monoclinic GaYBa2 (100) surface (space group No. 11) by ML-r2SCAN => work function 2.26 eV
orthorhombic CsO (011)/orthorhombic MgSiN2 (100) interface, coincidence cell 2 by ML-r2SCAN+rVV10 (remark: this method failed a lab check) => work of separation 0.38 J/m²
orthorhombic GeSi2C3 (space group No. 36), interstitial hydrogen by an ML model of the study of a defect (r2SCAN+rVV10, against HSE06's band edges) (remark: further charges may be stable) => defect's formation energy in mid-gap, under the growth that favours it 2.82 eV
Cr5Mo3 (space group P4/mmm) by ML-r2SCAN => plasma frequency 4.29 eV
tetragonal Sn (space group No. 141), single selenium impurity atom by ML-r2SCAN => heat of solution from its element -0.20 eV
tetragonal ZnYHf2 (space group No. 139) by ML-r2SCAN => shear modulus 47.6 GPa
GaAlSbAs (space group R3m), interstitial N by an ML model of the study of a defect (r2SCAN, against HSE06's band edges) (remark: further charges may be stable) => defect's formation energy in mid-gap, under the growth that favours it 3.70 eV
tetragonal TiSnO3 (space group No. 99), antimony at the tin position by ML-HSE06 (remark: further charges may be stable) => transition level above valence band (+1/0) 2.01 eV